Machine-learning estimates, not calculations

Compound; Space group; System; Method; Result
diamond cubic Si; Fd-3m, #227; vanadium interstitial next to an O interstitial; ML-DFT-HSE06; binding energy (positive if they attract) (O_i(0) + vanadium_i(+1) → O_i–vanadium_i(+1)) 0.79 eV
beta-SiC; -; Lu atom occupying a C lattice site next to a Ge atom occupying a C lattice site; ML-DFT-HSE06; binding energy (positive if they attract) (Ge_C(0) + Lu_C(+2) → Ge_C–Lu_C(+2)) 0.52 eV
m-HfO2; -; Mn interstitial next to a Li interstitial; estimated DFT-HSE06; binding energy (positive if they attract) (Li_i(-1) + Mn_i(-1) → Li_i–Mn_i(-2)) 0.34 eV